# Surrogate-model predictions for materials that may not exist (not calculations)

[ML-r²SCAN+U] O6Rh2Se (space group #58): predicted smallest direct gap = 0.7 eV
[ML-HSE] CuF2O2Sr2 (space group #139): predicted smallest direct gap = 3.6 eV
[ML-HSE] Be2Cl7Tl3 (space group #139): predicted smallest direct gap = 5.1 eV
[ML-r²SCAN] magnesium diarsenate (space group #62): predicted smallest direct gap = 4.1 eV
[ML-GW (G0W0 from r²SCAN)] As2Li6O25P4Zn12 (space group #82): predicted smallest direct gap = 3.9 eV
[ML-HSE06+D3] BiLiS4Sn (space group #126): predicted smallest direct gap = 1.6 eV
[ML-HSE] As3BCa3 (space group #176): predicted smallest direct gap = 1.7 eV
[ML-HSE] HoI6Li3 (space group #149) (remark: 4f levels left out): predicted smallest direct gap = 4.3 eV
[ML-r²SCAN+rVV10] AuBrI2Rb4 (space group #10): predicted smallest direct gap = 3.7 eV
[ML-HSE] CoCr2RbSe8 (space group #2): predicted smallest direct gap = 1.1 eV
[ML-r²SCAN] AgCF6 (space group #15): predicted smallest direct gap = 0.9 eV
[ML-HSEsol] Fr2CeInCl6 (space group Fm-3m): predicted smallest direct gap = 4.2 eV
[ML-HSE] Cs2O12RhSb3Zn2 (space group #2): predicted smallest direct gap = 2.8 eV
[ML-r²SCAN+rVV10] Rb2GdYO4 (space group P2/m): predicted smallest direct gap = 3.7 eV
[ML-r²SCAN] N14O8Si15 (space group #7): predicted smallest direct gap = 4.0 eV
[ML-HSE] Br4C14F6Se4 (space group #2): predicted smallest direct gap = 1.5 eV
[ML-r²SCAN+rVV10] Cl5InMnPb (space group #15): predicted smallest direct gap = 3.4 eV
[ML-r²SCAN+rVV10] At2Li2ORb2 (space group #139): predicted smallest direct gap = 2.9 eV
[ML-r²SCAN+rVV10] CuLaSbTe (space group #14): predicted smallest direct gap = 0.4 eV
[ML-HSE] Cl6Rb2Re (space group #225): predicted smallest direct gap = 3.0 eV
[ML-HSE] CoNd2O5Sr (space group #140) (remark: 4f levels left out): predicted smallest direct gap = 3.8 eV
[ML-r²SCAN] NaNb4Cl11 (space group Pmma): predicted smallest direct gap = 0.7 eV
[ML-GW (G0W0 from r²SCAN)] CdO5Ti2 (space group #5): predicted smallest direct gap = 4.5 eV
[ML-HSE] LiTlZn2S4 (space group I-42m): predicted smallest direct gap = 2.4 eV
[ML-r²SCAN+U] MnPuCl6 (space group C2/m): predicted smallest direct gap = 0.7 eV
[ML-r²SCAN+U] F6H3Li (space group #2): predicted smallest direct gap = 6.5 eV
[ML-HSE] C8H8O2Se2 (space group P-1): predicted smallest direct gap = 3.1 eV
[ML-HSE] Cd5In2Te8 (space group #119): predicted smallest direct gap = 1.4 eV
[ML-r²SCAN+rVV10] In2Se3Th (space group #11): predicted smallest direct gap = 1.3 eV
[ML-HSE] Rb6MgH8 (space group Fm-3m): predicted smallest direct gap = 3.7 eV
[ML-HSE] AlI3Tl (space group #14): predicted smallest direct gap = 3.6 eV
[ML-r²SCAN+rVV10] C12H22N6O10 (space group P-1): predicted smallest direct gap = 3.7 eV